Approximate values: calculated results with some random noise added.

Approximate HSE06 association energy for neutral pair from neutral constituents (> 0 is attractive) for the yttrium-vacancy pair (YGe–VO) in alpha-quartz germanium(IV) oxide (remark: Y_Ge can rearrange into a lower defect): 2.2 eV.
For perovskite GdGaO<sub>3</sub>(100)/orthorhombic BaNb<sub>2</sub>O<sub>6</sub>(010) (remark: 4f levels left out), the approximate r²SCAN+rVV10 with HSE06 band edges valence band lineup (GdGaO<sub>3</sub> measured from BaNb<sub>2</sub>O<sub>6</sub>) is about 0.13 eV.
For the oxygen-vacancy pair (ON–VB) in boron nitride (BN) (F-43m, #216), the approximate r²SCAN association energy for (O<sub>N</sub>–V<sub>B</sub>)<sup>+1</sup> formed from O<sub>N</sub><sup>+1</sup> + V<sub>B</sub><sup>0</sup> (> 0 is attractive) is 0.86 eV.
If you need the lowest energy found at a separation of 3.23 Å relative to the nearest-neighbor pair (charge state +1) for the arsenic-germanium pair (AsN–GeGa) in wurtzite gallium mononitride, approximate r²SCAN gives about 0.07 eV.
For the W<sub>sep</sub> for orthorhombic AuSn<sub>4</sub>(001) covered by cubic CoSi<sub>2</sub>(111), the approximate r²SCAN+rVV10 value is 1.99 J/m2.
Next is the magnesium-vacancy pair (MgSc–VO) in C-type scandium sesquioxide, where approximate r²SCAN puts the lowest energy found at a separation of 4.16 Å relative to the nearest-neighbor pair (charge state +1) at about 0.67 eV.
Next is magnesium incorporated on aluminum, gallium or indium sites at the interface between In<sub>0.5</sub>Al<sub>0.5</sub>As and the In<sub>0.5</sub>Ga<sub>0.5</sub>As(001) substrate (incorporated dose: 0.72x10^14 at/cm2), where approximate r²SCAN puts the segregation energy from bulk In<sub>0.5</sub>Ga<sub>0.5</sub>As at 0.01 eV.
The approximate r²SCAN+rVV10 result for the W<sub>sep</sub> of tetragonal MoSi<sub>2</sub>(001) covered by cubic ZrRh<sub>3</sub>(100) is about 5.84 J/m2.
Approximate PBE0 puts the trap level E<sub>t</sub> − E<sub>v</sub> (+3/+2) for the gallium-vacancy pair (GaAl–VAl) in corundum (aluminum(III) oxide) (remark: Ga_Al–v_Al(+3) can rearrange into a lower defect; Ga_Al–v_Al(+2) can rearrange into a lower defect; Ga_Al–v_Al can rearrange into a lower defect) at 0.3 eV.
